formula & symmetry & theory & remark & estimated band-gap energy [eV] \\
\hline
pyrochlore Zr₂Nd₂O₇ & - & ML-G0W0 with spin-orbit coupling & 4f levels left out & 5.60 \\
Hf2ZrCr6O24 & Cm & ML-hybrid DFT (HSE06) & - & 3.37 \\